Caption: Ta$_{0.79}$Ti$_{0.17}$Al$_{0.04}$V$_{0.04}$C$_{0.96}$ unit cell. ML-estimated Young modulus: 500 GPa.
Caption: Pt$_{1.25}$Co$_{0.75}$ unit cell. ML-estimated Young modulus: 249 GPa.
Caption: Ta$_{0.9}$Hf$_{0.1}$C$_{0.94}$ unit cell. ML-estimated Young modulus: 496 GPa.